Estimates for ideal, clean interfaces

| Compound | Functional | Remark | Work of separation [J/m²] |
|---|---|---|---|
| ScN(001)–Rh(111) interface | estimated r2SCAN+rVV10 | this method failed its lab check | 2.5 |
| α-silicon nitride-type Si3N4(10−10)–TiN(001) interface | estimated r2SCAN+rVV10 | this method failed its lab check | 1.7 |
| film of MnSb(10-11) [P63/mmc] on Al(100) [Fm-3m] | estimated r2SCAN+rVV10 | - | 1.9 |
| film of W(110) [Im-3m] on CoGe(110) [C2/m] | estimated r2SCAN+rVV10 | - | 4.6 |
| film of ErSb(100) [Fm-3m] on HfMo2(100) [Fd-3m] | estimated r2SCAN+rVV10 | - | 2.5 |
| film of Rb2S(111) [Fm-3m] on Si2N2O(100) [Cmc21] | estimated r2SCAN+rVV10 | - | 0.8 |
| Ti-ended CaTiO3(010)–Be(0001) interface | estimated r2SCAN+rVV10 | this method failed a lab check: a work of adhesion's change between two substrates | 1.6 |
| film of LuMg(110) [Pm-3m] on HoHg(111) [Pm-3m] | estimated r2SCAN+rVV10 | - | 2.2 |
| film of NiSi(001) [Pnma] on VNi3(112) [I4/mmm] | estimated r2SCAN+rVV10 | - | 4.2 |
| B-ended HfB2(0001)–Rh(001) interface | estimated r2SCAN+rVV10 | this method has passed no lab check, and failed one on pairs that react | 5.7 |
| film of Nb(110) [Im-3m] on NaInS2(10-11) [R-3m] | estimated r2SCAN+rVV10 | this method failed a lab check: work of separation | 2.3 |
| V-ended V2AlC(0001)–Ce(111) interface | estimated r2SCAN+rVV10 | this method has passed no lab check, and failed one on pairs that react | 3.4 |